Rough figures, taken from calculations and perturbed at random

According to approximate HSE06, a complex of boron substituting for carbon and a fluorine interstitial in 4H-SiC [P63mc] has a binding energy (positive if they attract) (B_C(-1) + F_i(+1) → B_C–F_i(0)) of 1.88 eV.